# Predictions of a model fitted to DFT for possibly hypothetical materials (not simulated directly)

non-crystalline Hf33.9Sc1.8O52.1N12.2 was studied in ML-r²SCAN (remark: a learned potential made the glass), where its static dielectric constant equals 21.7.
Within ML-r²SCAN, non-crystalline tin magnesium oxide (Sn0.58Mg0.42O1.58) (remark: a learned potential made the glass) is found to have a static dielectric constant of 13.3.
Within ML-r²SCAN, non-crystalline Sc24.7Zr17.2O31.4N26.7 (remark: a learned potential made the glass) is found to have a static dielectric constant of 26.4.
Within ML-r²SCAN, non-crystalline (Y0.56B0.22Al0.22)2O3 (remark: a learned potential made the glass) is found to have a static dielectric constant of 13.4.
amorphous Si80Ni20 oxide was studied in ML-r²SCAN (remark: a learned potential made the glass), where its static dielectric constant equals 4.48.
Within ML-r²SCAN, Si24.3Ti4.5Al3.1B2.4O65.8 glass (remark: a learned potential made the glass) is found to have a static dielectric constant of 4.75.
Within ML-r²SCAN, amorphous Al48Ge32Ti20 oxide (remark: a learned potential made the glass) is found to have a static dielectric constant of 10.5.
amorphous Nb67B23Si10 oxide was studied in ML-r²SCAN (remark: a learned potential made the glass), where its static dielectric constant equals 15.1.
Within ML-r²SCAN, amorphous Al51Ti25Sb24 oxide (remark: a learned potential made the glass) is found to have a static dielectric constant of 13.5.
Within ML-r²SCAN, amorphous Hf59Zn20Si13In8 oxide (remark: a learned potential made the glass) is found to have a static dielectric constant of 15.7.
Within ML-r²SCAN, non-crystalline Se-Sb-P-Ga (16 at.% Sb, 9 at.% P and 9 at.% Ga, balance Se) (remark: a learned potential made the glass) is found to have a static dielectric constant of 17.7.
non-crystalline titanium silicon aluminum oxide (Ti0.64Si0.23Al0.13O1.935) was studied in ML-r²SCAN (remark: a learned potential made the glass), where its static dielectric constant equals 15.7.